According to ML-r2SCAN, the (110) surface of Hf5As4 (space group I4/m) has a surface formation energy of 0.8 J m-2.

According to ML-r2SCAN, AgAl10LiS16 (space group P-1, #2) (at 300 K) has an isotopically pure lattice thermal conductivity of 2.1 W/m·K.

At the ML-r2SCAN level, a (123) slab of Ni2Pt3V4 (space group Immm, #71) shows a work function Φ of 4.8 eV.

At the ML-r2SCAN+rVV10 with HSE06 band edges level, monolayer SnSe on Mg(0001) (remark: this method failed a lab check) shows a φBn of 0.5 eV.

At the ML-r2SCAN+rVV10 with HSE06 band edges level, Fm-3m BaS(100) on P42/mnm MgF2(101) shows a VBO (BaS − MgF2) of 4.7 eV.

According to ML-DD-r2SCANH with spin-orbit coupling, Ca4STe3 (space group P2/c, #13) has a predicted band gap of 2.7 eV.

According to ML-r2SCAN+rVV10 with HSE06 band edges, Pt(111) on YTaO4(010) (M′-fergusonite structure) has a φBn of 1.9 eV.

According to ML-r2SCAN+rVV10, Cs2MgS3 (space group P21/c) has a shear modulus μ of 7 GPa.